Estimates, from a fitted model

# ML-estimated band gap E_g [eV]; ML-estimated maximum zone-centre phonon frequency [cm-1]; ML-estimated volume per atom [Å³]; ML-estimated bulk modulus [GPa]
C₆H₃STe₂ (space group C2/c): 1.86 3346 16.73 12
SrBi₄O₇: 2.82 633 17.09 45
CsHf₀.₂₃W₁.₇₇O₆: 3.43 1006 15.81 72
Nd₁.₉₈Sm₀.₀₂Se₃: 1.84 204 25.9 74
Tl2CoTiS6: 0.99 457 22.1 37
hydrogen selenide: 4.24 3077 17.22 7.9
C24H56SbCl9N4: 3.99 3452 10.52 9
P0.75N0.25: 0.79 806 16.31 43
Lu₀.₉Ho₀.₁VO₄: 3.74 902 12.92 140
AgAsP2S6: 2.12 578 21.4 23
ScBiTe₃: 0.26 208 31.2 36
BaCoSe0.05S0.95O: 1.25 588 19.60 64
RbGaSe₃: 2.05 293 30.0 19
Tl3AgS1.5Se0.5: 0.91 249 26.3 27
Eu₃Mn₂Ag₃Sb₂O₁₃: 2.14 692 13.39 130
SrNdAgS3: 2.55 266 23.7 57
Nb₀.₈₅V₀.₁₅O₀.₈₉N: 1.77 846 10.53 270
Sr₅Sn₅O₁₆: 4.18 747 13.10 170
Sr₃BiTe₃F₃: 1.11 280 25.8 43
Cu₀.₉Cd₀.₁BiSe₂: 0.73 192 24.5 46
In₁.₉₅Bi₀.₀₅O₃: 3.51 660 12.88 180
TlGaS3: 2.28 409 24.7 28
Ba₈Si₈S₃O₂₁: 4.82 1074 17.79 63
NaCr₂NO₄F₂: 2.44 1165 11.71 58